Predictions of a model fitted to DFT for possibly hypothetical materials (not simulated directly)

ML-r2SCAN run on ThPtAl4 (Pmma, no. 51) finished: estimated band gap = 0.0 eV
ML-r2SCAN run on Tm3ScS6 (Ia-3) finished: shear modulus = 33 GPa